Machine-learning estimates, not calculations

According to estimated HSE06, Te on the Ge sublattice and substitutional C on the Ge site side by side in Ge-I has a binding energy (positive if they attract) (between neutral defects) of 0.42 eV.

At the ML-r2SCAN level, mobile interstitial Mn [+3] in Cu2O (cuprite) shows an energy barrier for diffusion (excluding formation) of 0.6 eV.

According to surrogate HSE06, the Li_Al-Si_Al complex in sapphire (Al2O3) has a defect-pair binding energy for Li_Al(-2) + Si_Al(+1) → Li_Al–Si_Al(-1) of 1.14 eV.

At the estimated HSE06 level, Ni at an interstitial site and a single C atom replacing S on neighbouring sites in 2H-MoS2 (space group P63/mmc) shows a binding energy of the pair in charge state +1 of 0.71 eV.

According to ML-r2SCAN, migration of interstitial palladium in GeO2 (space group P42/mnm) (rutile, charge +1) has an energy barrier for diffusion (excluding formation) of 0.42 eV.

At the surrogate HSE06 level, C on N's site next to Cd on Si's site in Si2N2O (space group Cmc21) shows a fixed-charge binding energy for C_N(0) + Cd_Si(0) → C_N–Cd_Si(0) of 1.16 eV.

According to estimated HSE06, I on the P sublattice adjacent to Sb occupying one In site in zinc-blende InP has a binding energy (positive if they attract) (I_P(+2) + Sb_In(+1) + e⁻ → I_P–Sb_In(+2)) of 0.12 eV.

At the ML-HSE06 level, a complex of one S atom in place of a host O atom and a single Mn interstitial at nearest-neighbour separation in cubic Y2O3 shows a complex binding energy for total charge 0 of 0.31 eV.

At the ML-HSE06 level, a complex of Li on the Sn site and Si replacing a Sn atom in litharge-type SnO (remark: shallow levels aren't counted) shows a E(0/-1) − E_VBM of 0.1 eV.

At the ML-r2SCAN level, Ru atom at an interstitial site in charge state +4 in AlN (wurtzite) shows a migration barrier of 2.52 eV.

At the ML-estimated HSE06 level, Se occupying one O site and substitutional F on the O site on neighbouring sites in β-Ga2O3 shows a binding energy (positive if they attract) (Fermi level at mid-gap) of 0.17 eV.

At the surrogate HSE06 level, the B_Ga-S_P complex in zinc-blende GaP shows a binding energy at E_F = mid-gap of -0.07 eV.

According to surrogate HSE06, a vacancy of O next to a vacancy of O in monoclinic ZrO2 (remark: shallow levels aren't counted) has a E_C − ε(-1/-2) of 0.16 eV.

At the estimated HSE level, a P substitutional complexed with an interstitial vanadium atom in Si-I (remark: shallow levels aren't counted) shows a (2+/+) double donor level above the valence band of 0.49 eV.

At the ML-estimated HSE06 level, a single B atom replacing Hf and an extra H atom between lattice sites on neighbouring sites in monoclinic HfO2 (space group P21/c) (remark: shallow levels aren't counted) shows a depth of the +1/0 level below the CBM of 5.05 eV.

At the ML-estimated r2SCAN level, the +4 state of Cr atom at an interstitial site in LaAlO3 (rhombohedral) shows a diffusion barrier of 1.93 eV.

According to ML-predicted HSE06, Ba at a Ga site paired with Zn on the Ga site in zinc-blende GaSb (remark: shallow levels aren't counted) has a transition level above valence band (0/-1) of 0.08 eV.

At the ML-HSE06 level, the Ga vacancy and a single La atom replacing Ga side by side in zinc-blende GaAs shows a reaction energy gain for La_Ga(0) + v_Ga(-3) → La_Ga–v_Ga(-3) of 0.46 eV.

At the surrogate HSE06 level, the S_O-N_i complex in InGaZnO4 (space group P2/m) (an ordered alloy) shows a binding energy (positive if they attract) (S_O(0) + N_i(+2) → S_O–N_i(+2)) of 0.4 eV.

According to ML-HSE06, C on Zn's site next to Zr on Zn's site in wurtzite ZnO has a binding energy associated with C_Zn(0) + Zr_Zn(+2) → C_Zn–Zr_Zn(+2) of 0.85 eV.

At the ML-predicted DFT-r2SCAN level, vanadium migration by the interstitial mechanism in SiC (space group P63mc) (4H, charge +2) shows a migration barrier of 2.98 eV.

At the ML-HSE06 level, a nearest-neighbor pair of substitutional Ti on the Ga sublattice and a S atom occupying a N site in wurtzite GaN (remark: shallow levels aren't counted) shows a +2/+1 charge-state transition energy above the VBM of 2.01 eV.

At the ML-predicted HSE06 level, the first-neighbour pair formed by substitutional Zn on the Hf site and one Y atom in place of a host Si atom in hafnon (HfSiO4) (remark: shallow levels aren't counted) shows a position of the -2/-3 level above the VBM of 2.35 eV.

According to ML-HSE06, the Sr_Hf substitutional defect and the Na_Zr substitutional defect side by side in HfZrO4 (space group Pc) (an ordered alloy) has a binding energy when E_F lies at the conduction band's bottom of -0.74 eV.

At the ML-estimated HSE06 level, Ge on Si's site next to interstitial Be in α-quartz SiO2 (remark: shallow levels aren't counted) shows a transition level above valence band (0/-2) of 7.52 eV.

At the ML-r2SCAN level, Hf migration by the vacancy mechanism in Au (space group Fm-3m) (fcc, on Au's site, paired with a vacancy of Au) shows a diffusion barrier of 1.15 eV.

According to estimated r2SCAN, interstitially diffusing In with charge +3 in β-Si3N4 has a hopping barrier for long-range diffusion of 0.15 eV.

At the ML-predicted HSE06 level, substitutional Pd on the C sublattice diffusing with a C vacancy in the 0 charge state in C (space group Fd-3m) (diamond-cubic) shows a migration barrier of 8.71 eV.

At the estimated HSE06 level, the F_O-Mg_Ti pair in rutile TiO2 (space group P42/mnm) (remark: shallow levels aren't counted) shows a thermodynamic +1/-1 level above the valence band of 0.46 eV.

According to ML-predicted HSE06, interstitial Be atoms [+2] in AlAs (space group F-43m) (zinc-blende) has an energy barrier for diffusion (excluding formation) of 0.48 eV.

At the ML-predicted HSE06 level, In on Mg's site next to Li on Mg's site in MgO (space group Fm-3m) (remark: shallow levels aren't counted) shows a (0/-1) level measured from the valence band maximum of 6.5 eV.

At the surrogate HSE06 level, the nearest-neighbour pair of As at a site normally held by O and the O monovacancy in hexagonal La2O3 (remark: shallow levels aren't counted) shows a thermodynamic charge transition level (0/-1) from the valence band of 4.38 eV.